At the ML-DFT-r2SCAN level, a (100) slab of Na2CuBiSe4 [I-4] shows an ionization potential of 5.10 eV. At the ML-r²SCAN+U+rVV10 level, a (201) slab of CuAs2O6 [C2/m] shows an ionization potential of 7.96 eV.